ML-r2SCAN with HSE06 band edges gives Ti3Cu4 on SiGe(110) (remark: this method failed a lab check) a Schottky barrier to the conduction band of 0.57 eV.